Estimates only: a machine-learned model predicted what each named method would give, and no value below is a calculation or measurement. Some random noise has been added.

The short answer is that the ML-predicted HSE06 defect-defect binding energy for Mn occupying one Ga site next to a single Ni atom replacing Ga in GaP (F-43m) (remark: all defects neutral) is about 0.53 eV.
Using ML-predicted HSE06, we find that the pair binding energy (energy of the isolated neutral defects minus that of the neutral pair) for an adsorbed Cr atom immediately neighbouring one Ca atom in place of a host W atom in monolayer WSe2 is 1.7 eV.
For Ag(111)/GeO2(101) (rutile structure) with 2.2e14 O atoms per square centimetre between film and substrate (remark: not checked against measurements), ML-predicted r2SCAN gives the relaxed work of adhesion as 1.19 J/m².
The short answer is that the ML-predicted r2SCAN best-site segregation energy for the NiGe/Si(110) interface with substitutional B (remark: an idealized interface) is -0.5 eV.
System: a layer of Rh(111) on a substrate of Ti-ended 312 MAX-type Ti3SiC2(0001) with F at an areal density of 10.6 nm^-2 sandwiched between them (remark: not checked against measurements); functional: ML-predicted r2SCAN; work of separation (relaxed separated slabs minus the joined interface, per unit area, with the impurity on its preferred side): 0.1 J/m2.
For the neutral complex binding energy for a defect pair in hexagonal La2O3 with one N atom in place of a host O atom next to a single Na interstitial, the ML-predicted HSE06 value is about 3.4 eV.
Using ML-predicted HSE06, we find that the overall cluster binding energy (all species neutral, positive when more stable than the fully separated parts) for a single Se2Ge2V defect in silicon is 6.3 eV.
The short answer is that the ML-predicted r2SCAN interface segregation energy for an interface between HfGe and Si(110) containing Sn on the Si sublattice (remark: an idealized interface) is -0.8 eV.
If ML-predicted r2SCAN is used for one P atom in place of a host Si atom at the buried interface of Y5Ge3 (Mn5Si3 type)-covered Si(001) (remark: an idealized interface), the resulting energy of segregation (dopant at the optimal interface site minus dopant in the semiconductor) is -0.7 eV.
The binding energy (energy released when two neutral defects form a neutral pair) for interstitial W adjacent to an empty Ga lattice site in zinc-blende GaP, according to ML-predicted HSE06, is 4.8 eV.
Our ML-predicted r2SCAN+rVV10 estimate of the work of adhesion (energy per area to part the interface into relaxed surfaces, leaving the impurity where the energy is lower) for the Pt(111)/antifluorite-type Li2O(111) junction incorporating 7.9e14 Cl atoms per square centimetre (remark: this method failed a lab check: a work of adhesion's change between two substrates) is 0.7 J/m2.
With ML-predicted HSE06, the pair binding strength (energy by which the neutral pair lies below its separate neutral constituents) for one O atom adsorbed on the sheet paired with one Si atom in place of a host Mo atom at nearest-neighbour distance in monolayer MoSe2 is 1.93 eV.
System: a defect pair in silicon with substitutional H next to the vanadium interstitial; functional: ML-predicted HSE06; neutral binding energy (referenced to the two isolated neutral defects, positive if pairing is favoured): about 3.04 eV.
For reference, the ML-predicted r2SCAN interfacial dopant segregation energy for an interface between TaN (rock salt) and Ge(111) containing a single vanadium interstitial (remark: an idealized interface) is -3.94 eV.
The separation energy per unit area (after relaxation, impurity kept on the side that minimizes the energy) that ML-predicted r2SCAN+rVV10 assigns to Bi(0001) on ruthenium diboride-type RuB2(110) with Cr at a coverage of 1.86 ML where the two meet (remark: this method has passed no lab check, and failed one on pairs that react) is 2.4 J/m².
Applied to the centre in Si2N2O (Cmc21) resulting from the capture of an extra Fe atom between lattice sites by the O monovacancy, ML-predicted HSE06 gives the binding energy (drop in energy from two distant neutral defects to one neutral pair) as 3.1 eV.
For a system consisting of amorphous Zn0.7Zr0.3O1.3 on Si(001) with an extra Al atom between lattice sites at the interface (remark: an idealized interface; a learned potential made the glass), the ML-predicted r2SCAN interfacial segregation energy is -5.04 eV.
